Surrogate-model predictions

formula & case & functional & migration barrier [eV] \\
\hline
orthorhombic disilicon dinitride oxide & diffusion of interstitial Ru, charge state 0 & ML-predicted DFT (r2SCAN) & 0.79 \\
rock-salt zirconium(III) nitride & V_{Zr}-mediated Re_{Zr} diffusion & ML-estimated DFT (r2SCAN) & 4.02 \\
monoclinic hafnium(IV) oxide & diffusion of interstitial vanadium, charge state 0 & ML-DFT (r2SCAN) & 2.72 \\
fluorite-type calcium difluoride & V_{F}-mediated As_{F} diffusion, charge state +1 & ML-DFT (r2SCAN) & 1.8 \\